ML estimates for real and hypothetical materials:

Au and In on each other's sites in BaAu3In3 (space group Pmmn) (charge: 0) was studied in ML-r²SCAN, where its antisite pair formation energy (nearby sites) equals 0.56 eV.

Within ML-r²SCAN+rVV10, Si and W on each other's sites in W3SiS8 (space group Cc) (charge: 0) is found to have an antisite pair formation energy (nearby sites) of 3.45 eV.

Ca and Ga on each other's sites in CaGaN (space group P4/nmm) (charge: 0) was studied in ML-r²SCAN, where its antisite pair formation energy (nearby sites) equals 3.01 eV.

Within ML-r²SCAN, a single Ru ↔ Pt site swap in Ru₃Pt (space group Pm3̄m, #221) (charge: 0) is found to have an antisite pair formation energy (nearby sites) of 0.03 eV.

Within ML-r²SCAN, a single Ra ↔ Mo site swap in RaMo₂O₇ (space group P2₁/c, #14) (charge: 0) is found to have an antisite pair formation energy (nearby sites) of 5.71 eV.

Within ML-r²SCAN, Au and Sn on each other's sites in AuSn2 (space group Fm-3m) (charge: 0) is found to have an antisite pair formation energy (nearby sites) of 0.95 eV.

Within ML-r²SCAN, a single Ge ↔ Hf site swap in Ge₃HfIr₄ (space group Cm, #8) (charge: 0) is found to have an antisite pair formation energy (nearby sites) of 1.04 eV.

Within ML-r²SCAN, La and Hg on each other's sites in LaHg2 (space group P63/mmc) (charge: 0) is found to have an antisite pair formation energy (nearby sites) of 2.12 eV.

A single Cd ↔ Zn site swap in CdZn₃S₄ (space group P4̄m2, #115) (charge: 0) was studied in ML-r²SCAN+rVV10, where its antisite pair formation energy (nearby sites) equals -0.10 eV.

A single Sb ↔ Rb site swap in Rb₂Sb₄S₇ (space group P2₁/c, #14) (charge: 0) was studied in ML-r²SCAN+rVV10, where its antisite pair formation energy (nearby sites) equals 1.31 eV.

A single Ge ↔ Al site swap in CuAlGeS₄ (space group I4̄, #82) (charge: 0) was studied in ML-r²SCAN, where its antisite pair formation energy (nearby sites) equals 0.81 eV.

Within ML-r²SCAN, Ga and Mg on each other's sites in SrMg2GaGe (space group I4mm) (charge: 0) is found to have an antisite pair formation energy (nearby sites) of 0.74 eV.

A single Ta ↔ Fe site swap in TaFe₄ (space group I4/m, #87) (charge: 0) was studied in ML-r²SCAN, where its antisite pair formation energy (nearby sites) equals 0.46 eV.

Within ML-r²SCAN, a single Ca ↔ Sr site swap in Sr₄CaMn₂O₆S₂ (space group P4̄m2, #115) (charge: 0) is found to have an antisite pair formation energy (nearby sites) of 0.16 eV.

A single Sn ↔ Zn site swap in ZnSnAsP (space group P2₁2₁2₁, #19) (charge: 0) was studied in ML-r²SCAN, where its antisite pair formation energy (nearby sites) equals 0.72 eV.

Within ML-r²SCAN, a single W ↔ Mn site swap in MnTiWO₆ (space group P3̄1c, #163) (charge: 0) is found to have an antisite pair formation energy (nearby sites) of 2.57 eV.

Within ML-r²SCAN+U, a single Mn ↔ V site swap in MnV₂SeO₇ (space group P1̄, #2) (charge: 0) is found to have an antisite pair formation energy (nearby sites) of 1.05 eV.

Within ML-r²SCAN, a single Cu ↔ Mn site swap in Sr₂Mn₂Cu₁₅ (space group R3̄m, #166) (charge: 0) is found to have an antisite pair formation energy (nearby sites) of -0.12 eV.

Within ML-r²SCAN, Ga and Mg on each other's sites in Mg5Ga2 (space group Ibam) (charge: 0) is found to have an antisite pair formation energy (nearby sites) of 1.11 eV.

Within ML-r²SCAN+rVV10, a single In ↔ Te site swap in In₂TeS₄ (space group I4/m, #87) (charge: 0) is found to have an antisite pair formation energy (nearby sites) of 2.07 eV.

Within ML-r²SCAN+U, a single Mo ↔ Mg site swap in Sr₂MgMoO₆ (space group I4/m, #87) (charge: 0) is found to have an antisite pair formation energy (nearby sites) of 2.36 eV.

Within ML-r²SCAN, Ca and Cu on each other's sites in SrCa7Cu16As2P14 (space group I4/mmm) (charge: 0) is found to have an antisite pair formation energy (nearby sites) of 2.59 eV.

Within ML-r²SCAN, a single Sr ↔ W site swap in SrWO₄ (space group P2/c, #13) (charge: 0) is found to have an antisite pair formation energy (nearby sites) of 5.89 eV.

A single La ↔ V site swap in La₈Nb₇VO₃₂ (space group P2, #3) (charge: 0) was studied in ML-r²SCAN, where its antisite pair formation energy (nearby sites) equals 3.08 eV.

Within ML-r²SCAN, a single B ↔ Rh site swap in Rh₂B (space group I4/mcm, #140) (charge: 0) is found to have an antisite pair formation energy (nearby sites) of 4.02 eV.

A single Ti ↔ Sc site swap in Sc₃Ti (space group P6₃/mmc, #194) (charge: 0) was studied in ML-r²SCAN, where its antisite pair formation energy (nearby sites) equals 0.39 eV.

A single Ti ↔ Ba site swap in Ba₃TiO₅ (space group P4/ncc, #130) (charge: 0) was studied in ML-r²SCAN, where its antisite pair formation energy (nearby sites) equals 4.59 eV.

A single Eu ↔ Ag site swap in EuAg₅ (space group P6/mmm, #191) (charge: 0) was studied in ML-r²SCAN, where its antisite pair formation energy (nearby sites) equals 1.90 eV.

Within ML-r²SCAN, a single Co ↔ S site swap in CoGeS₃ (space group C222₁, #20) (charge: 0) is found to have an antisite pair formation energy (nearby sites) of 4.58 eV.

Within ML-r²SCAN, a single Sn ↔ P site swap in K₂SnP₂O₇ (space group P2₁/c, #14) (charge: 0) is found to have an antisite pair formation energy (nearby sites) of 3.10 eV.

A single In ↔ Ge site swap in In₅Ge (space group Cmmm, #65) (charge: 0) was studied in ML-r²SCAN, where its antisite pair formation energy (nearby sites) equals -0.05 eV.

Within ML-r²SCAN, a single C ↔ N site swap in C₉H₁₄ClNO₆ (space group C2/c, #15) (charge: 0) is found to have an antisite pair formation energy (nearby sites) of 1.03 eV.